Neural-network predictions for real and hypothetical materials.

ML-DFT (r2SCAN) run on orthorhombic Zn₂CoSc (Cmcm, no. 63), (111)-oriented surface finished: E_ad of S using r²SCAN = -2.65 eV
ML-RPBE run on tetragonal TiZnFe₂ (P4/mmm, no. 123), (100)-oriented surface finished: ΔE_ads(CO) at the RPBE level = -2.01 eV
ML-DFT (r2SCAN) run on monoclinic AuBa₃N (P2₁/m, no. 11), (100)-oriented surface finished: r²SCAN adsorption energy of OH = -2.27 eV
ML-RPBE run on orthorhombic Co₂W (Immm, no. 71), (103)-oriented surface finished: energy of nitrogen adsorption with the revised Perdew–Burke–Ernzerhof (RPBE) functional = -1.25 eV
an ML model of the study of adsorption in HSE06 (starting from r²SCAN's structures) run on NiAl2Si2 (Immm), (211) surface finished: HSE06-calculated nitrogen adsorption energy ΔE_N = -0.72 eV
ML-RPBE run on cubic Np₃Te (Pm3̄n, no. 223), (110)-oriented surface finished: energy of chlorine adsorption with the revised Perdew–Burke–Ernzerhof (RPBE) functional = -2.19 eV
ML-DFT (r2SCAN) run on hexagonal Hf₂GaGeTe₂ (P6₃/mmc, no. 194), (0001)-oriented surface finished: r²SCAN adsorption energy of CO = -0.26 eV
ML-RPBE run on Zr12VZn9BW2 (P3m1), (20-21) surface finished: ΔE_ads(CO) at the RPBE level = -2.56 eV
ML-RPBE run on trigonal Hf₃Nb₂H₄ (P3̄m1, no. 164), (101̄3)-oriented surface finished: energy of carbon adsorption with the revised Perdew–Burke–Ernzerhof (RPBE) functional = 0.66 eV
ML-RPBE run on orthorhombic PtLaSr₂ (Pmm2, no. 25), (121)-oriented surface finished: energy of chlorine adsorption with the revised Perdew–Burke–Ernzerhof (RPBE) functional = -2.82 eV
an ML model of the study of adsorption in HSE06+D4 (starting from r²SCAN's structures) run on orthorhombic La₃Ni₆B₁₀Pt₆ (Fddd, no. 70), (111)-oriented surface finished: OH adsorption energy (HSE06+D4) = -1.57 eV
ML-RPBE run on tetragonal In₅Mg₂Ca (I4/mmm, no. 139), (301)-oriented surface finished: energy of carbon adsorption with the revised Perdew–Burke–Ernzerhof (RPBE) functional = 3.69 eV